A fitted model's guesses for possibly hypothetical materials (not calculations):

Calculations on MgNi2N2 (C2/m) with ML-r²SCAN yield a bulk-to-shear modulus ratio of 2.49.
With ML-r²SCAN, we obtain for Ba₃Al₂CoOs₃Pt₄ (Immm, no. 71) a bulk-to-shear modulus ratio of 2.69.
Calculations on zirconium manganese germanide (ZrMnGe) (P6̄2m, no. 189) with ML-r²SCAN yield a bulk-to-shear modulus ratio of 1.51.
With ML-r²SCAN, we obtain for intermetallic CrMnRh₄Cu₂ (P4/mmm, no. 123) a bulk-to-shear modulus ratio of 2.36.